Estimates for ideal, clean interfaces

{"compound": "P-31m Ta2N(0001)/R-3c NaNO3(0001) interface", "method": "estimated r2SCAN+rVV10", "remark": "this method failed a lab check: work of separation", "interfacial work of separation [J m-2]": 4.21}
{"compound": "P-6m2 TaN(10-10)/Fm-3m Ca(110) interface", "method": "estimated r2SCAN+rVV10", "interfacial work of separation [J m-2]": 1.74}
{"compound": "Pm-3m MgAu(110)/I4/mmm In(101) interface", "method": "estimated r2SCAN+rVV10", "interfacial work of separation [J m-2]": 1.39}
{"compound": "Zr(0001) coating on YB-terminated YB2(11−21) (aluminium diboride structure)", "method": "estimated r2SCAN+rVV10", "remark": "this method has passed no lab check, and failed one on pairs that react", "interfacial work of separation [J m-2]": 3.47}
{"compound": "C2/m TiO(20-1) on Pnma MoGe2(001)", "method": "estimated r2SCAN+rVV10", "interfacial work of separation [J m-2]": 2.71}
{"compound": "Cmcm YGe3(001) on P42/nmc HfO2(100)", "method": "estimated r2SCAN+rVV10", "remark": "this method failed a lab check: work of separation", "interfacial work of separation [J m-2]": 1.06}
{"compound": "P-6m2 TaN(10-10)/R-3m NaYS2(10-14) interface", "method": "estimated r2SCAN+rVV10", "remark": "this method failed a lab check: work of separation", "interfacial work of separation [J m-2]": 0.46}
{"compound": "Fm-3m Al(111)/Pbam Pb3O4(100) interface", "method": "estimated r2SCAN+rVV10", "remark": "this method failed a lab check: work of separation", "interfacial work of separation [J m-2]": 3.17}